Compound & Space group & Theory & Wavelength (dip in reflectance) [nm] \\
\hline
orthorhombic Sn$_4$ZnSr$_3$ & Pmmn & ML-r2SCAN & 523 \\
TiIn4 & I4/m & ML-r2SCAN & 507 \\
orthorhombic LaBaSi$_4$ & C222$_1$ & ML-r2SCAN & 479 \\
tetragonal Al$_4$Rh$_5$Au & P4/mmm & ML-r2SCAN & 550 \\
Mg6PtGa2 & P-62m & ML-r2SCAN & 498 \\
orthorhombic SnZrGa$_2$Sr & Imm2 & ML-r2SCAN & 562 \\
Lu6Nb2Cd6Co3Ru9 & C2 & ML-r2SCAN & 469 \\
Ac2Y10Bi3Te5 & R-3m & ML-r2SCAN+rVV10 & 577 \\
Sr8Ca7Mg8TaCoCu7 & Fmm2 & ML-r2SCAN & 468 \\
ScHfMg6 & P4/mmm & ML-r2SCAN & 499 \\
Hf7NiSn3As4 & P2/m & ML-r2SCAN & 495 \\
cubic HfN$_2$ & Fm$\bar{3}$m & ML-r2SCAN & 484 \\
tetragonal ScRhLaSb$_2$ & P4/nmm & ML-r2SCAN & 543 \\
monoclinic PtIr$_4$La$_2$Si$_3$ & P2$_1$/c & ML-r2SCAN & 498 \\
monoclinic Pd$_2$VTe$_3$ & P2$_1$/m & ML-r2SCAN+rVV10 & 595 \\
cubic RhPdHf$_2$ & Fm$\bar{3}$m & ML-r2SCAN & 454 \\